According to ML-DFT (r2SCAN), a (100) slab of Al₇Zr₁₆Tm₆ [Fm-3m] has a surface energy σ of 1.61 J/m^2. According to ML-r2SCAN+rVV10, a (110) slab of BeCdKBS₄ [I-4] has a surface energy σ of 0.51 J/m^2.